| Formula | Symmetry | Case | Theory | VBM depth below vacuum [eV] |
|---|---|---|---|---|
| CsAuI6 | P-1 | (001) surface, from the bulk band edges | ML-r²SCAN+rVV10 | 5.93 |
| monoclinic V₃BiO₉(101̄) surface | P2₁/m | from the bulk band edges | ML-HSE | 8.50 |
| monoclinic TiMnO₃(010) surface | P2₁/c | from the bulk band edges | ML-HSE | 6.23 |
| orthorhombic Cd₃SePo₂(010) surface | Fdd2 | from the bulk band edges | ML-HSE | 5.46 |
| Tl2Te | Fm-3m | (111) surface, from the bulk band edges | ML-r²SCAN+rVV10 | 3.71 |
| triclinic Re₂S₄O₁₁(010) surface | P1̄ | from the bulk band edges | ML-HSE | 6.45 |
| orthorhombic PaBiS₄(110) surface | Pmc2₁ | from the bulk band edges | ML-r²SCAN+rVV10 | 6.06 |
| orthorhombic NiLi₂S₂(110) surface | Cmc2₁ | from the bulk band edges | ML-r²SCAN+rVV10 | 4.80 |
| PtAsP | P213 | (110) surface, from the bulk band edges | ML-HSE | 5.40 |
| rhombohedral Sn₄PbBa₃O₁₂(101̄1) surface | R3m | from the bulk band edges | ML-r²SCAN | 5.30 |
| trigonal Bi₃ReZn₄Rb₄O₁₄(011̄1) surface | P3₁ | from the bulk band edges | ML-r²SCAN | 4.94 |
| SrTcO3 | P63/mmc | (20-23) surface, from the bulk band edges | ML-HSE | 5.43 |
| monoclinic SrTiSb₂O₈(101) surface | C2/m | from the bulk band edges | ML-r²SCAN+U | 7.56 |
| monoclinic NbCrYO₇(011) surface | P2₁/c | from the bulk band edges | ML-HSE | 9.22 |
| rhombohedral Al₂CaTe₃S(011̄2) surface | R3m | from the bulk band edges | ML-HSE | 5.79 |
| LiGdP4O12 | C2/c | (100) surface, from the bulk band edges | ML-r²SCAN | 8.65 |